orthorhombic S3ScY in Cmcm, no. 63; ML-HSE06; formation energy from the elements: -2.2 eV atom⁻¹
tetragonal B2CoIr5Mg2 in P4/mbm, no. 127; ML-r²SCAN; incompressibility: 237 GPa
PbZr0.5Ti0.5O3/Ba0.5Pb0.5HfO3 heterojunction, (001) orientation, at the in-plane lattice constant of SrTiO3; an ML model of a dielectric-dependent hybrid + spin-orbit coupling (remark: this method failed a lab check); electron barrier from PbZr0.5Ti0.5O3 into Ba0.5Pb0.5HfO3: 0.4 eV
rhombohedral Bi5Ho2S15Y3 in R3m, no. 160; ML-r2SCAN and r2SCAN+rVV10; εs: 25